Within ML-r²SCAN, tetragonal CrMoTa2 [P4/mmm, No. 123] is found to have an ε2 at 1 eV excluding the intraband (Drude) term of 34.3. Within ML-r²SCAN, monoclinic Zr3MoO8 [P2_1/m, No. 11] is found to have a lattice vibrational free energy at 100 K of 68.2 meV per atom. Within ML-r²SCAN, YHfSi [P4/nmm] is found to have an ε2 at 3 eV excluding the intraband (Drude) term of 13.5. La2Mn4GeSb3 [P-4m2] was studied in ML-r²SCAN, where its abs. cross section per particle volume (small sphere in water, 400–700 nm) equals 14.3 μm²/μm³. hexagonal PbIn3CsSe6 [P6_3mc, No. 186] was studied in ML-r²SCAN+rVV10, where its ΔE(VB1–VB2) equals 0.024 eV. Na3AgS10 [Cmcm] (at 300 K) was studied in ML-r²SCAN+rVV10, where its κ_lat (grain size 100 nm) equals 0.56 W/(m·K). In3Co14Pt20Rh2 [C2/m] was studied in ML-r²SCAN, where its mean atomic volume equals 14.3 Å³/atom. Within ML-r²SCAN+U+rVV10, rhombohedral Mn3Na2I2Cl6 [R-3m, No. 166] is found to have an effective mass of conduction electrons within the a–b plane of 2.19 m_e.